Approximate values from a learned model for known or invented materials (not simulated directly)

With ML-r2SCAN, we obtain for cubic Li₄Sc₃Si₃O₁₂Cl in P4̄3n (at a temperature of 300 K) a lattice thermal diffusivity (D_lat) of 2.1 mm²/s.
Calculations on monoclinic La₃TmSc₄O₁₂ in Pm (at a temperature of 300 K) with ML-r2SCAN yield a lattice thermal diffusivity (D_lat) of 1.4 mm²/s.
Calculations on Na4CdOF4 in I4/mmm (at 300 K) with ML-r2SCAN yield a lattice thermal diffusivity (D_lat) of 1.5 mm²/s.
With ML-r2SCAN+U, we obtain for orthorhombic La₃AlO₆ in Cmc2₁ (at a temperature of 300 K) a lattice thermal diffusivity (D_lat) of 1.5 mm²/s.